The following values are all machine-learning estimates of the named functional's results, rather than calculations or measurements. Some random noise has been added.

Estimated dopant segregation energy (best interface site relative to the semiconductor interior, negative if the interface is preferred) for VN on Si(111) with interstitial Mn at the interface (remark: an idealized interface) (ML-estimated r2SCAN): -1.20 eV.
ML-estimated HSE06 predicts the interstitial-to-cluster binding energy for the Zn4V cluster in Si after capturing the O_i defect (remark: all defects neutral) to be 1.39 eV.
Turning to In(101) on rock salt-type HfN(001) with 8.9 atoms/nm² of S where the two meet (remark: this method has passed no lab check, and failed one on pairs that react), the ML-estimated r2SCAN+rVV10 relaxed separation energy per unit area amounts to about 1.8 J/m².
Going by ML-estimated HSE06, the total neutral-cluster binding energy for a vacancy whose nearest neighbours include one Al and one N in Ge (Fd-3m) should be 2.1 eV.
